# Approximate values from a learned model for possibly hypothetical materials (not first-principles results)

compound & space group & method & result \\
\hline
Rb6CdF8 & Fm-3m & ML-r2SCAN, quasi-harmonic to first order & α_V/3 at 300 K (r2SCAN) 27.3 ×10⁻⁶ K⁻¹ \\
Ba8Pd3As & R-3m & ML-r2SCAN+rVV10, quasi-harmonic to first order & α_V/3 at 300 K (r2SCAN) 15.5 ×10⁻⁶ K⁻¹ \\
Al3InBiAs3 & P-43m & ML-r2SCAN+rVV10 & average linear thermal expansion coefficient at 300 K 5.0 ×10⁻⁶ K⁻¹ \\
AlMn & Pmma & ML-DFT-r2SCAN & average linear thermal expansion coefficient at 300 K 14.4 ×10⁻⁶ K⁻¹ \\
YBiAl2O6 & Pmn21 & ML-r2SCAN, quasi-harmonic to first order & α_V/3 at 300 K (r2SCAN) 8.4 ×10⁻⁶ K⁻¹ \\
TeSO6 & P-1 & ML-r2SCAN, quasi-harmonic to first order & α_V/3 at 300 K (r2SCAN) 14.9 ×10⁻⁶ K⁻¹ \\
LiDyO2 & I4/m & ML-r2SCAN, quasi-harmonic to first order & α_V/3 at 300 K (r2SCAN) 9.1 ×10⁻⁶ K⁻¹ \\
Ti2Ni12P7 & P-6 & ML-r2SCAN, quasi-harmonic to first order & α_V/3 at 300 K (r2SCAN) 11.8 ×10⁻⁶ K⁻¹ \\
MgZnSiO4 & R3 & ML-r2SCAN, quasi-harmonic to first order & α_V/3 at 300 K (r2SCAN) 1.2 ×10⁻⁶ K⁻¹ \\
Mg2Cd3Se5 & I-4m2 & ML-r2SCAN+rVV10 & average linear thermal expansion coefficient at 300 K 4.2 ×10⁻⁶ K⁻¹ \\
Dy3As4 & C2/m & ML-r2SCAN, quasi-harmonic to first order & α_V/3 at 300 K (r2SCAN) 11.2 ×10⁻⁶ K⁻¹ \\
Hf5TaC6 & C2/m & ML-r2SCAN, quasi-harmonic to first order & α_V/3 at 300 K (r2SCAN) 5.4 ×10⁻⁶ K⁻¹ \\
Ta6Al7Si3N3 & P63/mmc & ML-DFT-r2SCAN & average linear thermal expansion coefficient at 300 K 8.0 ×10⁻⁶ K⁻¹ \\
Y6C2Se2S & C2/m & ML-r2SCAN, quasi-harmonic to first order & α_V/3 at 300 K (r2SCAN) 9.5 ×10⁻⁶ K⁻¹ \\
MnCu4Si & F-43m & ML-r2SCAN, quasi-harmonic to first order & α_V/3 at 300 K (r2SCAN) 16.0 ×10⁻⁶ K⁻¹ \\
TaLaC2 & R-3m & ML-r2SCAN, quasi-harmonic to first order & α_V/3 at 300 K (r2SCAN) 8.3 ×10⁻⁶ K⁻¹ \\